Estimated by a model fitted to DFT

## m-ZrO2, Al at the Zr position complexed with an O interstitial
estimated HSE06 results
binding energy of the complex for Al_Zr′ + O_i^•• ⇌ (Al_Zr-O_i)^• (positive = bound): 1.58 eV

## wurtzite ZnO (P63mc), Li on Zn's site next to interstitial Be
ML-estimated HSE06 results
binding energy of the complex for neutral pair from neutral constituents (positive = bound): 4.26 eV

## TiO2 (I41/amd), Cu migration by the interstitial mechanism, anatase, charge +3
ML-estimated HSE06 results
migration barrier: 1.12 eV

## GaAs, N at the As position complexed with Na at the Ga position
ML-predicted HSE06 results
remark: shallow levels aren't counted
acceptor ionization energy (-/0): 0.1 eV

## LiTaO3 (R3c), Sn migration by the interstitial mechanism, rhombohedral, charge 0
surrogate r2SCAN results
migration barrier: 0.87 eV

## CdTe, Pd diffusing interstitially, q=0
estimated r2SCAN results
migration barrier: 0.47 eV

## CaF2 (Fm-3m), Si on Ca's site next to Y on Ca's site
ML-estimated HSE06 results
binding energy of the complex for neutral pair from neutral constituents (positive = bound): 1.19 eV

## monoclinic HfZrO4 (Pc), Al at the Hf position complexed with Lu at the Hf position, atomically ordered alloy
estimated HSE06 results
binding energy of the complex for Al_Hf′ + Lu_Hf′ ⇌ (Al_Hf-Lu_Hf)′′ (positive = bound): -0.05 eV

## bixbyite In2O3 (Ia-3), Cl at the O position complexed with Te at the O position
estimated HSE06 results
binding energy of the complex for EF at midgap (positive = bound): 0.18 eV

## theta-Al2O3 (C2/m), Cu at the Al position complexed with Mo at the Al position
surrogate HSE06 results
remark: shallow levels aren't counted
E(2-/-) - E_VBM: 4.77 eV

## α-quartz GeO2 (P3121), Sb on Ge's site next to interstitial Be
ML-HSE06 results
binding energy of the complex for neutral pair from neutral constituents (positive = bound): 1.2 eV

## monoclinic HfO2 (P21/c), W on Hf's site next to interstitial Cu
ML-HSE06 results
remark: shallow levels aren't counted
E(3+/4+) - E_VBM: 1.73 eV

## ZrSiO4 (I41/amd), W on Si's site next to a vacancy of O
estimated HSE06 results
remark: shallow levels aren't counted
E(0/+) - E_VBM: 4.34 eV

## diamond-cubic Ge (Fd-3m), Al on Ge's site next to interstitial C
ML-estimated HSE06 results
binding energy of the complex for Al_Ge′ + C_i^• + h⁺ ⇌ (Al_Ge-C_i)^• (positive = bound): 0.98 eV

## α-quartz SiO2, Mg at the Si position complexed with an O interstitial
ML-estimated HSE06 results
binding energy of the complex for neutral pair from neutral constituents (positive = bound): 2.5 eV

## monoclinic InGaZnO4 (P2/m), Ca at the In position complexed with Cd at the In position, atomically ordered alloy
ML-estimated HSE06 results
remark: shallow levels aren't counted
E(2-/-) - E_VBM: 1.12 eV

## 4H-SiC (P63mc), S at the C position complexed with a Na interstitial
estimated HSE06 results
remark: shallow levels aren't counted
E(2+/3+) - E_VBM: 1.91 eV

## wurtzite GaN (P63mc), vacancy of Ga next to interstitial Cl
estimated HSE06 results
binding energy of the complex for EF at the VBM (positive = bound): 2.33 eV

## sinoite (Si2N2O), K at the Si position complexed with Se at the O position
surrogate HSE06 results
binding energy of the complex for K_Si′ + Se_O^× ⇌ (K_Si-Se_O)′ (positive = bound): 2.63 eV

## InP, Si at the In position complexed with W at the In position
ML-HSE06 results
binding energy of the complex for Si_In^• + W_In^• ⇌ (Si_In-W_In)^•• (positive = bound): -0.18 eV

## cubic Sc2O3 (Ia-3), Ge at the Sc position complexed with W at the Sc position
estimated HSE06 results
binding energy of the complex for Ge_Sc′ + W_Sc^• ⇌ (Ge_Sc-W_Sc)^× (positive = bound): 0.66 eV

## cubic Y2O3, C at the O position complexed with Si at the Y position
ML-estimated HSE06 results
remark: shallow levels aren't counted
E_CBM - E(-/0): 2.12 eV

## romarchite (SnO), Cl at the O position complexed with In at the Sn position
ML-estimated HSE06 results
binding energy of the complex for EF at midgap (positive = bound): 0.36 eV

## tetragonal rutile SnO2, Cu interstitial complexed with a vanadium interstitial
ML-estimated HSE06 results
binding energy of the complex for neutral pair from neutral constituents (positive = bound): 0.94 eV

## cubic diamond (C), substitutional Ti complexed with a Cr interstitial
ML-predicted HSE06 results
binding energy of the complex for Ti_C^× + Cr_i′ ⇌ (Ti_C-Cr_i)′ (positive = bound): 2.4 eV

## beta-Ga2O3 (C2/m), C at the O position complexed with a C interstitial
ML-estimated HSE06 results
binding energy of the complex for C_O^•••• + C_i^•• ⇌ (C_O-C_i)^•••••• (positive = bound): -1.7 eV

## hexagonal BeO (P63mc), Zr diffusing interstitially, wurtzite, q=+2
ML-predicted r2SCAN results
migration barrier: 1.84 eV

## orthorhombic TiSi2 (Fddd), migration of the C_Ti–V_Ti pair, C54
ML-r2SCAN results
migration barrier: 4.11 eV

## Si, substitutional Au complexed with a Be interstitial
ML-estimated HSE06 results
remark: shallow levels aren't counted
acceptor ionization energy (-/0): 0.78 eV

## AlN, Ga at the Al position complexed with a Ni interstitial
surrogate HSE06 results
binding energy of the complex for Ga_Al^× + Ni_i′ ⇌ (Ga_Al-Ni_i)′ (positive = bound): 0.26 eV

## 2H-WSe2, B at the W position complexed with O at the Se position
ML-estimated HSE06 results
remark: shallow levels aren't counted
E(3-/2-) - E_VBM: 1.14 eV

## rhombohedral YOF (R-3m), Cd diffusing interstitially, rhombohedral, q=0
estimated HSE06 results
migration barrier: 1.27 eV